Task: estimate the ML model of the study of adsorption in HSE06 (starting from r²SCAN+rVV10's structures) result for a RbSb2Se4(100) slab [Fmm2].
Answer: adsorption energy of S by HSE06 0.49 eV

Task: estimate the ML model of a learned potential result for Al2O3–SiO2–TiO2–SrO glass (48.1 mol% Al2O3, 22.2 mol% SiO2, 16.3 mol% TiO2, 13.3 mol% SrO).
Answer: density 3.05 g/cm³

Task: estimate the ML-r²SCAN+D3 result for Ge14Te37Se49 glass (at.%) (remark: a learned potential made the glass).
Answer: predicted gap without tail states 1.24 eV

Task: estimate the ML-r²SCAN with HSE06 band edges result for a S_{Cl} center in Suzuki phase Na6CdCl8 (Δμ at the growth limit of lowest defect ΔH_f) (remark: further charges may be stable).
Answer: formation energy with Fermi level in mid gap 1.70 eV

Q: What does ML-r²SCAN+rVV10 with HSE06 band edges give for PtGe(001) on a Bi2MgO6(100) substrate (remark: this method failed a lab check)?
A: The electron barrier is -0.89 eV.

Task: estimate the ML-HSE result for TlMn3Cl7 [C2/m].
Answer: predicted band gap 4.49 eV

Task: estimate the ML-r²SCAN+rVV10 result for Si0.78Nb0.22O1.43N0.45 glass (remark: a learned potential made the glass).
Answer: density 3.05 g/cm³

Task: estimate the ML-PBEsol+U result for Y5Zr2Cu3O13 [P21/c].
Answer: electronic permittivity 4.86

Task: estimate the ML-r²SCAN result for ZrMg5 [Cmmm].
Answer: shear modulus 28.4 GPa

Task: estimate the ML-r²SCAN+rVV10 result for amorphous In52Al24Ag24 oxide (remark: a learned potential made the glass).
Answer: density 6.24 g/cm³

Q: What does ML-r²SCAN, without spin-orbit coupling, over all directions give for BaBe2N2 [I4/mcm]?
A: The mean electron mass is 0.48 electron masses.

Task: estimate the ML-r²SCAN result for In2O3–Ga2O3–GeO2 glass (39.8 mol% In2O3, 37.2 mol% Ga2O3, 23 mol% GeO2) (remark: a learned potential made the glass).
Answer: static dielectric constant 13.2

Q: What does ML-r²SCAN+rVV10 with HSE06 band edges give for TiN(001) on YF3(001) (β-YF3 structure)?
A: The electron barrier is 2.89 eV.

Task: estimate the ML-r²SCAN result for Ge and Sc on each other's sites in Sc5Ge3 [P63/mcm] (charge: 0).
Answer: energy to exchange two nearby atoms 5.43 eV

Q: What does ML-r²SCAN+rVV10 with HSE06 band edges give for a V_{S} center in MgBe2S3 [Cmc21] (Δμ at the growth limit of lowest defect ΔH_f) (remark: further charges may be stable)?
A: The formation energy with Fermi level in mid gap is 2.12 eV.

Q: What does ML-r²SCAN+U give for Fe13O20 [P21/c]?
A: The mean electron mass is 6.1 electron masses.

Q: What does ML-r²SCAN+rVV10 give for Sn(100) on KBr(110) (rock salt structure) (remark: this method failed a lab check)?
A: The work of separation is 0.28 J/m².

Task: estimate the ML-r²SCAN+rVV10, quasi-harmonic to first order result for barium orthovanadate [R-3m].
Answer: mean linear thermal expansion at 300 K by r2SCAN 14.6 10⁻⁶/K

Q: What does ML-r²SCAN+U give for cesium tetrabromocuprate [P42/mnm]?
A: The energy of formation is -1.37 eV per atom.

Q: What does ML-r²SCAN+rVV10 with HSE06 band edges give for P63/mmc Nd(0001) on F-43m BP(110) (remark: this method failed a lab check; 4f levels left out)?
A: The electron barrier is 1.29 eV.

Q: What does ML-r²SCAN give for Ru6ZnSn [Cmcm]?
A: The energy of formation is 0.07 eV per atom.

Task: estimate the ML-r²SCAN result for LaNiVBiP [P4/nmm].
Answer: plasma frequency 2.26 eV

Task: estimate the ML-r²SCAN+rVV10 result for the (10-10) surface of WMoSe3S [P-6m2].
Answer: ionization potential 5.08 eV

Q: What does an ML model of a dielectric-dependent hybrid + SOC give for the interface of KNbO3 with Ba0.5Sr0.5Hf0.25Ti0.75O3 on CaHfO3(001) (remark: this method failed a lab check)?
A: The hole barrier from the first layer into the second is 0.04 eV.

Q: What does ML-r²SCAN give for Ti3Pt5 on GaSb(110)?
A: The interface energy is 0.64 J/m².

Task: estimate the ML-r²SCAN result for amorphous SiO2/HfO2 with an oxide layer of 75% Tm and 25% Ga (remark: a learned potential made the glass; this method failed a lab check; the HfO2 is largely crystalline).
Answer: threshold shift -0.182 V

Task: estimate the ML-HSE06 + SOC result for In0.5Al0.125Ga0.375As/AlAs0.3125Sb0.6875 on GaAs(110) (remark: this method failed a lab check).
Answer: hole barrier from the first layer into the second -0.34 eV

Q: What does ML-r²SCAN give for a Sc4Pd2BGa(0001) slab [R-3m]?
A: The work function is 3.55 eV.

Task: estimate the ML-r²SCAN+rVV10 result for As44Sb17Te39 glass (at.%) (remark: a learned potential made the glass).
Answer: Young's modulus 22.6 GPa

Q: What does ML-r²SCAN+rVV10 with HSE06 band edges give for the VN(100)/ML α-In2Se3 (octahedral In down) junction (remark: this method failed a lab check)?
A: The electron barrier is -0.50 eV.

Task: estimate the ML-r²SCAN+rVV10 result for Pd5B2(201) deposited on InTaO4(110) (remark: this method failed a lab check).
Answer: work of separation 1.55 J/m²

Task: estimate the ML model of the study of a defect (r²SCAN+rVV10, against HSE06's band edges) result for Ag on Ta's site in Ba3TaAs3O [Pnma] (remark: further charges may be stable).
Answer: defect's formation energy in mid-gap, under the growth that favours it 2.48 eV